Q: What does ML-r2SCAN meta-GGA give for Ba$_{2}$CaUO$_{6}$ (P2$_{1}$/c)?
A: The E$_{form}$ (SOC) is -3.4 eV/atom.

Task: estimate the ML-r²SCAN+rVV10 result for Mn$_{3}$TeSe$_{2}$ (Immm).
Answer: E$_{form}$ (SOC) -0.7 eV/atom

Task: estimate the ML-r²SCAN+rVV10 result for Yb$_{6}$Ag$_{3}$Sn$_{14}$Sb$_{2}$ (P$\bar{4}$m2).
Answer: E$_{form}$ (SOC) -0.4 eV/atom

Task: estimate the ML-r²SCAN+rVV10 result for FrMgCl2F (P63/mmc).
Answer: E$_{form}$ (SOC) -2.7 eV/atom